Machine-learning estimates, not calculations

Q: What does ML-estimated HSE give for a defect pair of interstitial vanadium and an I substitutional on O in rutile tin dioxide (P4₂/mnm, no. 136) (remark: shallow levels aren't counted)?
A: The (4+/3+) CTL above the VBM is 1.63 eV.

Task: estimate the ML-estimated HSE06 result for the Zn_Ce substitutional defect adjacent to substitutional Ga on the Ce site in cubic CeO2 (remark: shallow levels aren't counted).
Answer: +1/0 ionization level above the VBM 0.8 eV

Q: What does ML-estimated HSE06 give for a complex of Be substituting for In and a C atom at an interstitial site in zinc-blende InP (F-43m) (remark: shallow levels aren't counted)?
A: The ε(+1/0) above the valence band maximum is 0.98 eV.

Q: What does estimated HSE06 give for Al on Ga's site next to Nb on Ga's site in wurtzite GaN (remark: shallow levels aren't counted)?
A: The thermodynamic +1/0 level above the valence band is 2.69 eV.

Task: estimate the surrogate HSE06 result for one Si atom in place of a host La atom in the first coordination shell of Ga at a site normally held by La in hexagonal La2O3 (remark: shallow levels aren't counted).
Answer: thermodynamic charge transition level (+2/+1) from the valence band 0.48 eV

Task: estimate the estimated HSE06 result for a nearest-neighbor pair of Ti replacing a Si atom and N on the Si site in 4H-SiC (P63mc) (remark: shallow levels aren't counted).
Answer: transition level above valence band (0/-1) 2.35 eV

Q: What does ML-HSE06 give for the nearest-neighbour configuration of substitutional Nb on the Hf site and Na substituting for Hf in monoclinic HfO2 (remark: shallow levels aren't counted)?
A: The thermodynamic -3/-4 level above the valence band is 5.31 eV.

Q: What does estimated HSE06 give for the nearest-neighbour configuration of a single C interstitial and an extra Li atom between lattice sites in C (Fd-3m) (remark: shallow levels aren't counted)?
A: The thermodynamic charge transition level (0/-1) from the valence band is 3.43 eV.

Q: What does ML-estimated HSE06 give for the Sn_Al-F_i complex in sapphire (Al2O3) (remark: shallow levels aren't counted)?
A: The thermodynamic charge transition level (+2/+1) from the valence band is 0.28 eV.

Task: estimate the ML-estimated HSE06 result for a C_O substitution next to germanium substituting for hafnium in HfZrO4 (Pc) (an ordered alloy) (remark: shallow levels aren't counted).
Answer: (+2/-2) level measured from the valence band maximum 3.31 eV

Task: estimate the ML-estimated HSE06 result for the Ti-on-Mo substitution directly beside W on the Mo sublattice in bulk 2H-MoS2 (remark: shallow levels aren't counted).
Answer: transition level above valence band (0/-1) 0.15 eV

Task: estimate the ML-predicted HSE result for a sodium atom occupying a titanium lattice site paired with a vanadium interstitial in tetragonal SrTiO3 (remark: shallow levels aren't counted).
Answer: (2-/3-) triple acceptor level above the valence band 3.17 eV

Q: What does ML-estimated HSE06 give for the C_N-Cl_i pair in hexagonal BN (remark: shallow levels aren't counted)?
A: The ε(+1/0) referenced to the valence band edge is 0.81 eV.

Q: What does estimated HSE06 give for a complex of a vacancy on the Be sublattice and Li on the Be sublattice at nearest-neighbour separation in wurtzite BeO (remark: shallow levels aren't counted)?
A: The thermodynamic -1/-2 level above the valence band is 2.61 eV.

Q: What does ML-estimated HSE06 give for a single C atom replacing O adjacent to substitutional S on the O site in monoclinic ZrO2 (P21/c) (remark: shallow levels aren't counted)?
A: The energy of the +4/+2 transition above the valence band top is 2.62 eV.

Task: estimate the estimated HSE06 result for the S_N-Y_Al pair in wurtzite AlN (remark: shallow levels aren't counted).
Answer: transition level above valence band (0/-1) 5.6 eV

Q: What does ML-predicted HSE06 give for the nearest-neighbour pair of H at an interstitial site and a single C interstitial in fluorite CaF2 (remark: shallow levels aren't counted)?
A: The transition level above valence band (-1/-2) is 7.66 eV.

Task: estimate the ML-predicted HSE06 result for the S_O-V_O pair in rhombohedral LaAlO3 (remark: shallow levels aren't counted).
Answer: thermodynamic charge transition level (+1/0) from the valence band 4.01 eV